Machine-learning estimates, not calculations

Crystal, Theory, Remark, Ideal work of separation [J m-2]
cubic Cs(100)/cubic HfO2(111) stack, ML-r2SCAN+rVV10, this method failed a lab check: work of separation, 0.63
Fm-3m LaN(100) on I41/a SrMoO4(001), ML-r2SCAN+rVV10, -, 0.88